interface of GaAsSb (50% Sb) with AlAsSb (87.5% Sb), strained to GaSb (110) by ML-HSE06+SOC (remark: this method failed a lab check) -> VBO (first layer relative to the second layer) 0.34 eV
Na7Al3O8 (P-1, No. 2), (10-4) surface plane, from the bulk band edges by ML-hybrid DFT (HSE06) -> E_vac − E_VBM 5.38 eV